Approximate values: calculated results with some random noise added.

Checked the approximate r2SCAN segregation energy at the most favourable site for O in Pd at 750 K and got about -0.79 eV.
Entry for Al alloyed with Tl (T = 450 K): approximate r2SCAN segregation energy at the most favourable site = about -1.1 eV.
Note on Ni alloyed with Sc (T = 850 K): segregation energy at the most favourable site with approximate r2SCAN is -1.4 eV.
The short answer is that the approximate r2SCAN segregation energy at the most favourable site for Ir alloyed with Mo (T = 600 K) is about -0.30 eV.
Approximate r2SCAN | I in Co at 750 K | segregation energy at the most favourable site | about -1.69 eV
Within approximate r2SCAN, the segregation energy at the most favourable site for Ag alloyed with Ti (T = 450 K) comes to about -0.05 eV.
Applied to Tl in Rh at 500 K, approximate r2SCAN gives the segregation energy at the most favourable site as about -1.14 eV.
Entry for Ga-doped hcp-Co at 750 K: approximate r2SCAN segregation energy at the most favourable site = -0.3 eV.
Note that the approximate r2SCAN segregation energy at the most favourable site for Rh alloyed with F (T = 550 K) is -1.32 eV.
Density functional theory with approximate r2SCAN puts the segregation energy at the most favourable site for Sr in Cu at 700 K at -2.24 eV.
